# A fitted model's guesses for real and hypothetical materials

When Ca₂LaCo₈Si₈Sn (Cmcm, No. 63) is calculated with ML-r²SCAN, the Θ_D is 509 K. We ran ML-r²SCAN on ZrTaFe₈B₃ (P3̄, No. 147) and found that its Θ_D is 519 K. When Ca₂Pd₂Bi (Immm, No. 71) is calculated with ML-r²SCAN, the Θ_D is 209 K. We ran ML-r²SCAN on Cu₄Ga₃ (I4/mmm, No. 139) and found that its Θ_D is 295 K. When LaPd2GaGe (P4/nmm) is calculated with ML-r²SCAN, the Θ_D is 229 K. When TlCrCl6 (P-1) is calculated with ML-r²SCAN+U, the Θ_D is 188 K. We ran ML-r²SCAN on Y₆NiAg (Fm3̄m, No. 225) and found that its Θ_D is 224 K. We ran ML-r²SCAN on Y₃Os₇C₂ (R3̄m, No. 166) and found that its Θ_D is 337 K. We ran ML-r²SCAN on Ba₃Au₄Sn₂ (C2/m, No. 12) and found that its Θ_D is 153 K. When Ni₂Rh₅GaB₂ (P4/mbm, No. 127) is calculated with ML-r²SCAN, the Θ_D is 459 K. We ran ML-r²SCAN on Ti₈H₄N (R3̄m, No. 166) and found that its Θ_D is 513 K. When K8PaAs3SN4O3 (P-1) is calculated with ML-r²SCAN+rVV10, the Θ_D is 252 K. We ran ML-r²SCAN on CdBeS₂ (Cm, No. 8) and found that its Θ_D is 362 K. We ran ML-r²SCAN on LaPtIn₂Cu (Imm2, No. 44) and found that its Θ_D is 194 K. When V2MnCo3Ga2 (Pn-3m) is calculated with ML-r²SCAN, the Θ_D is 524 K. We ran ML-r²SCAN on Nb₆MgOs (Pm3̄, No. 200) and found that its Θ_D is 364 K. We ran ML-r²SCAN on Rh6CdMg (C2/m) and found that its Θ_D is 388 K. When Se16H17FO4SZn (P21) is calculated with ML-r²SCAN+rVV10, the Θ_D is 191 K. We ran ML-r²SCAN on Ta₂Mn₃Ru (P6₃/mmc, No. 194) and found that its Θ_D is 404 K. We ran ML-r²SCAN on NbCu₇AgO₇ (I4₁/a, No. 88) and found that its Θ_D is 238 K. We ran ML-r²SCAN on Zr₄MnPd₃ (P4/mmm, No. 123) and found that its Θ_D is 254 K. We ran ML-r²SCAN on Mg₄GeP (P4/mmm, No. 123) and found that its Θ_D is 453 K. We ran ML-r²SCAN on K₃Rb₂InO₄ (P2₁/c, No. 14) and found that its Θ_D is 237 K. When HfSc₂In₃ (P4/mmm, No. 123) is calculated with ML-r²SCAN, the Θ_D is 299 K. We ran ML-r²SCAN on Sc₄NiCu₂In (R3̄m, No. 166) and found that its Θ_D is 333 K. We ran ML-r²SCAN on Zn₆PtRh₁₃ (I4/mmm, No. 139) and found that its Θ_D is 384 K. When Mg7V4Pt7 (P222) is calculated with ML-r²SCAN, the Θ_D is 312 K. When SrNdGaO₄ (Pnma, No. 62) is calculated with ML-r²SCAN, the Θ_D is 395 K. We ran ML-r²SCAN on YTiMn₄ (F4̄3m, No. 216) and found that its Θ_D is 407 K. We ran ML-r²SCAN on HfTiCu₂ (Pmmn, No. 59) and found that its Θ_D is 307 K. We ran ML-r²SCAN on DyAlGe (Cmcm, No. 63) and found that its Θ_D is 359 K. When La₃GaGe₃ (Imm2, No. 44) is calculated with ML-r²SCAN, the Θ_D is 290 K.